Estimated by a model fitted to DFT

P63/mmc Hf2S(0001) on top of R-3m RbDyO2(10-14) by ML-predicted r2SCAN+rVV10 (remark: this method failed a lab check: work of separation) -> work of separation 1.68 J/m²
Cu(111)–Sc2Si2O7(110) (thortveitite structure) interface by ML-predicted r2SCAN+rVV10 (remark: this method failed a lab check: a work of adhesion's change between two substrates) -> work of separation 0.75 J/m²
I4/mmm In(101) on top of I-42d CuGaSe2(101) by ML-predicted r2SCAN+rVV10 (remark: this method failed a lab check: work of separation) -> work of separation 0.73 J/m²
P63/mmc Os(0001) on R-3c AlF3(10-14) by ML-predicted r2SCAN+rVV10 (remark: this method failed a lab check: work of separation) -> work of separation 0.62 J/m²
Pm-3n Mo3Ge(100) on top of I4/mmm TiGa3(001) by ML-predicted r2SCAN+rVV10 -> work of separation 3.82 J/m²
Fm-3m Au(111) on top of Fm-3m Cu(100) by ML-predicted r2SCAN+rVV10 -> work of separation 3.04 J/m²
Im-3m W(110) on R3m MoS2(0001) by ML-predicted r2SCAN+rVV10 (remark: this method failed a lab check: work of separation) -> work of separation 1.47 J/m²
P63/mmc Mg(0001) on Fm-3m ScSb(100) by ML-predicted r2SCAN+rVV10 -> work of separation 1.02 J/m²
Pm-3m TbMg(100) on top of I4/mcm CoSn2(100) by ML-predicted r2SCAN+rVV10 -> work of separation 2.59 J/m²
I41md TaAs(103) on top of R-3c GaBO3(10-11) by ML-predicted r2SCAN+rVV10 (remark: this method failed a lab check: work of separation) -> work of separation 0.73 J/m²
Pn-3m Ag2O(100) on top of P2/c GdTaO4(11-1) by ML-predicted r2SCAN+rVV10 -> work of separation 1.23 J/m²
Pm-3n W(110) on top of F-43m NdPdBi(110) by ML-predicted r2SCAN+rVV10 (remark: this method failed a lab check: work of separation) -> work of separation 3.18 J/m²
P-62m Pd2Si(10-10) on top of Im-3m Mo(110) by ML-predicted r2SCAN+rVV10 -> work of separation 4.27 J/m²
Fm-3m LaN(100) on P63/mmc MoS2(0001) by ML-predicted r2SCAN+rVV10 -> work of separation 0.68 J/m²
Pnma PtSi(100) on top of F-43m SiC(111)B by ML-predicted r2SCAN+rVV10 (remark: this method failed a lab check: work of separation) -> work of separation 3.45 J/m²
Im-3m Mo(100) on top of Pbcn Mo2C(111) by ML-predicted r2SCAN+rVV10 -> work of separation 5.04 J/m²
Cc Cu2GeS3(010) on top of P-3m1 Mg3Nb6O11(11-20) by ML-predicted r2SCAN+rVV10 -> work of separation 1.51 J/m²
Pm-3m TmTl(100) on top of Im-3m Cr(111) by ML-predicted r2SCAN+rVV10 -> work of separation 3 J/m²
P6/mmm NbB2(10-11) on top of Pnnm CrB4(100) by ML-predicted r2SCAN+rVV10 -> work of separation 3.95 J/m²
Fm-3m Rh(110) on Amm2 BaTiO3(010) by ML-predicted r2SCAN+rVV10 (remark: this method failed a lab check: work of separation) -> work of separation 1.44 J/m²
Fm-3m Pt(110) on top of Pnma LaYO3(110) by ML-predicted r2SCAN+rVV10 (remark: this method failed a lab check: work of separation) -> work of separation 1.81 J/m²
Cmcm ScGe(010) on top of P4/mmm CuAu(110) by ML-predicted r2SCAN+rVV10 -> work of separation 2.36 J/m²
Fd-3m Fe3O4(100) on top of R-3m PtCoO2(0001) by ML-predicted r2SCAN+rVV10 -> work of separation 3.35 J/m²
I4/m Ti4O5(100) on top of Fm-3m Al(100) by ML-predicted r2SCAN+rVV10 -> work of separation 1.84 J/m²